I41/a SrMoO4(001) on I-42d AgInSe2(101) / ML-r²SCAN+rVV10 / interface dipole -0.70 eV
Ba2Pt7Zn12 (P-6) / ML-r2SCAN / mean interband ε2 from 800 to 2500 nm 47.7
orthorhombic Ti2Rh2Zn (Immm, no. 71) / ML-r2SCAN / least unscreened plasma energy over polarisations 3.19 eV
orthorhombic Zr4Co3Ge6 (Pmma, no. 51) / ML-r2SCAN / interband ε2 (0.75 eV) 41.8
trigonal Tl2W(CrO4)2 (P-3, no. 147) / ML-HSE06 / predicted least direct gap 3.21 eV
tetragonal CuSc2O (P-42m, no. 111) / ML-r2SCAN / lead of parallel spins over the best other order 2 meV per magnetic atom
orthorhombic ScFeZr6 (Amm2, no. 38) / ML-r2SCAN / cohesive energy with spin-orbit coupling 5.25 eV/atom
rhombohedral Cr3GaNi10Pt3 (R-3, no. 148) / ML-r2SCAN / lowest plasmon 15.5 eV